ML-r2SCAN+rVV10 gives glassy Ga₃Sb₆₈Se₂₉ (remark: a learned potential made the glass) a density of 5.79 g/cm³.

ML-r2SCAN+rVV10 predicts that Rh(001) on a Ta-terminated TaN(101̄1) (tungsten carbide type) substrate (remark: this method failed a lab check) has a work of separation of 5.63 J/m².

ML-r2SCAN predicts that the neutral Mg vacancy (VMg) in Pd₃Mg₂Sb in P3̄m1 (in the magnesium-rich limit) has a formation energy of 1.67 eV.

ML-r2SCAN+rVV10 with HSE06 band edges predicts that La₂O₂S(011̄1) on a BaMoO₄(112) substrate has a valence offset (film less substrate) of 2.24 eV.

ML-r2SCAN predicts that SnSrTeO₆ in P3̄1c has an electron effective mass of 0.45 electron masses.

ML-r2SCAN predicts that WV₂Al₂Ti₅N₄ in Cm has a formation energy of -1.22 eV per atom.

ML-r2SCAN+rVV10 gives Al2InGaN4 in Cmcm a formation energy of -0.92 eV per atom.

ML-r2SCAN+rVV10 with HSE06 band edges predicts that AgCd₂GaS₄(110) on a Si₃Ge(112) [diamond structure (110)] substrate has a valence offset (film less substrate) of -1.50 eV.